## Sc4Hf2Si6O19N2 (space group No. 12)
ML-HSE06 results
electronic permittivity: 3.46

## CoTi4(PO4)6 (space group No. 148)
ML-r2SCAN+U and HSE06 results
electronic permittivity: 3.36

## BaGa2B2S7 (space group No. 63)
ML-HSE06 results
electronic permittivity: 4.90

## Ga2Si2Se7 (space group C2/m)
ML-r²SCAN results
electronic permittivity by r2SCAN: 6.63

## Cs2Sb2Te5S10 (space group No. 12)
ML-r²SCAN results
electronic permittivity by r2SCAN: 8.2

## RuPo2 (space group No. 58)
ML-HSE06 results
electronic permittivity: 20.3

## Ac4La2Be3O12 (space group No. 129)
ML-r²SCAN results
electronic permittivity by r2SCAN: 4.25

## FeCr2SeS3 (space group No. 8)
ML-r2SCAN+U and HSE06 results
electronic permittivity: 8.9

## BaLa4Ti4O15 (space group No. 147)
ML-PBEsol+U results
electronic permittivity: 5.91

## Ra4OF6 (space group C2)
ML-r²SCAN results
electronic permittivity: 2.52

## La3Y2Hf5Sb5O25 (space group No. 30)
ML-r²SCAN results
electronic permittivity: 4.83

## Rb3Ga2AlTe6 (space group C2/c)
ML-HSE06 results
electronic permittivity: 5.26

## Si3N4 (space group P-3m1)
ML-HSE06 results
electronic permittivity: 3.85

## MgCdTeS (space group No. 160)
ML-r²SCAN results
electronic permittivity by r2SCAN: 5.60

## Fr2AgF8 (space group No. 139)
ML-HSE06 results
electronic permittivity: 2.54

## Al35SbB12N48 (space group P1)
ML-r²SCAN results
electronic permittivity: 4.47